Q: What does ML-r2SCAN+rVV10 with HSE06 band edges give for Fm-3m CaS(100) on P63/mmc Li3P(0001)?
A: The VBO (film relative to the substrate) is -1.64 eV.

Q: What does ML-r2SCAN+rVV10 with HSE06 band edges give for Ca2AsI(10-14) on top of SnO(001)?
A: The VBO (film relative to the substrate) is -0.18 eV.

Q: What does ML-r2SCAN+rVV10 with HSE06 band edges give for In4Sn3O12(001) on top of NaAlF4(010)?
A: The VBO (film relative to the substrate) is 2.09 eV.

Task: estimate the ML-r2SCAN+rVV10 with HSE06 band edges result for MoSe2(0001) on top of InP(111)A, coincidence cell 2.
Answer: VBO (film relative to the substrate) -0.53 eV

Task: estimate the ML-r2SCAN+rVV10 with HSE06 band edges result for BP(110) on top of PdP2O6(010).
Answer: VBO (film relative to the substrate) 1.18 eV

Q: What does ML-r2SCAN+rVV10 with HSE06 band edges give for rhombohedral GeTe(11-20) on top of PbS(100)?
A: The VBO (film relative to the substrate) is 0.35 eV.

Task: estimate the ML-r2SCAN+rVV10 with HSE06 band edges result for LiTa3O8(110) on top of Ge(110).
Answer: VBO (film relative to the substrate) -4.49 eV

Task: estimate the ML-r2SCAN+rVV10 with HSE06 band edges result for KHoS2(0001) on top of rhombohedral Al2O3(01-12) (remark: 4f levels left out).
Answer: VBO (film relative to the substrate) 5.39 eV

Task: estimate the ML-r2SCAN+rVV10 with HSE06 band edges result for AgInSe2(110) on top of hexagonal BN(0001).
Answer: VBO (film relative to the substrate) 0.99 eV

Q: What does ML-r2SCAN+rVV10 with HSE06 band edges give for I-42m Ag2ZnSnS4(103) on I4/mmm RbAgO(101)?
A: The VBO (film relative to the substrate) is 0.24 eV.

Task: estimate the ML-r2SCAN+rVV10 with HSE06 band edges result for P-4m2 InGaAs2(100) [zincblende (110)] on P-421m SrS3(100).
Answer: VBO (film relative to the substrate) 1.20 eV

Q: What does ML-r2SCAN+rVV10 with HSE06 band edges give for CaTiO3(001) on top of Zn2SnO4(010) [spinel (110)]?
A: The VBO (film relative to the substrate) is -0.64 eV.